Output of a DFT surrogate:

Calculations on In migration by the vacancy mechanism in Ni3InCu2 in P4/mmm (path: the easiest) with ML-r²SCAN on a learned potential's paths yield a migration energy barrier of 0.91 eV.
Calculations on F diffusion via vacancies in Cu1 F5 Sc1 in Immm, No. 71 (ion charge: 2, path: the easiest) with ML-HSE06 on a learned potential's paths yield a migration energy barrier of 0.29 eV.
With ML-r²SCAN on a learned potential's paths, we obtain for La interstitial migration in Ga1 La2 in P6_3/mmc, No. 194 (path: the easiest) a migration energy barrier of 0.12 eV.
Calculations on Li interstitial migration in LiCl·H2O in Cmcm, No. 63 (ion charge: 1, path: the easiest) with ML-r²SCAN on a learned potential's paths yield a migration energy barrier of 0.30 eV.
With ML-r²SCAN on a learned potential's paths, we obtain for Ti diffusion via vacancies in N2 Ti3 W1 in R-3m, No. 166 (path: the easiest) a migration energy barrier of 2.56 eV.
With ML-r²SCAN on a learned potential's paths, we obtain for Ti interstitial migration in N3 Nb1 Ti1 W1 Zr1 in P-3m1, No. 164 (path: the easiest) a migration energy barrier of 1.37 eV.
With ML-r²SCAN+rVV10 on a learned potential's paths, we obtain for Bi diffusion via vacancies in Bi2 Se3 in R-3m, No. 166 (ion charge: 3, path: the easiest) a migration energy barrier of 1.29 eV.
Calculations on Mg interstitial migration in Mg16 P2 Sb12 Zn3 in P3m1, No. 156 (ion charge: 3, path: the easiest) with ML-r²SCAN on a learned potential's paths yield a migration energy barrier of 0.62 eV.
Calculations on Ag diffusion via vacancies in Ag1 In1 Te2 in I-42d, No. 122 (ion charge: 1, path: the easiest) with ML-HSE06 on a learned potential's paths yield a migration energy barrier of 0.75 eV.
Calculations on Fe diffusion via vacancies in Fe1 Sc2 Ta1 in Imm2, No. 44 (path: the easiest) with ML-r²SCAN on a learned potential's paths yield a migration energy barrier of 1.65 eV.
Calculations on O interstitial migration in Al1 Gd1 O3 in Pnma, No. 62 (ion charge: -2, path: the easiest) with ML-r²SCAN+U on a learned potential's paths yield a migration energy barrier of 0.37 eV.
Calculations on O migration by the interstitial mechanism in Li3EuNb20O31N in P1 (path: the easiest) with ML-HSE06 on a learned potential's paths yield a migration energy barrier of 0.88 eV.